Learned estimates of DFT results for materials that may not exist (not simulated directly):

When Rb3AuO (rubidium auride oxide) in Pm-3m is calculated with ML-r²SCAN and r²SCAN+rVV10, the ε_∞ is 4.2.

When HfNBr2 in Immm is calculated with ML-r²SCAN+rVV10, the bulk elastic modulus is 33 GPa.